Approximate values from a learned model for real and hypothetical materials (not first-principles results).

Calculations on AcIO5 in C2/c with ML-r2SCAN meta-GGA yield a shear modulus of 48.1 GPa.
Calculations on monoclinic Ca₂LaNbO₆ in Pc, No. 7 with ML-r2SCAN meta-GGA yield a shear modulus of 64 GPa.